| Formula | Symmetry | System | Theory | Result |
|---|---|---|---|---|
| rubidium lithium uranium sulfide Rb3LiU3S8 | R-3m, No. 166 | (10-14)-oriented surface, from the bulk band edges | ML-r²SCAN+rVV10 | E_vac − E_VBM 4.0 eV |
| rhodium vanadium telluride Rh2VTe2 | Pnma, No. 62 | (100)-oriented surface | ML-r²SCAN+rVV10 | workfunction 4.5 eV |